ScAl2N3 (Pmn21, orthorhombic), (010) surface plane, from the bulk band edges
functional: ML-r2SCAN
valence band maximum below the vacuum level: 4.31 eV

CdIn4Sb4Se (R3m), (11-20) surface
functional: ML-r2SCAN+rVV10
valence band maximum below the vacuum level: 4.88 eV